# Output of a DFT surrogate (not first-principles results)

[ML-r2SCAN+rVV10] rhombohedral InS [R-3m, No. 166]: elastic modulus c33 = 38 GPa